Estimated by a model fitted to DFT

surrogate r2SCAN+rVV10 predicts that L12 Ni3Si(110)/hexagonal PdTe(10-10) has a work of separation of 2.7 J/m2.
surrogate r2SCAN+rVV10 predicts that tetragonal Sn(110)/hexagonal Tc(10-10) has a work of separation of 2.87 J/m2.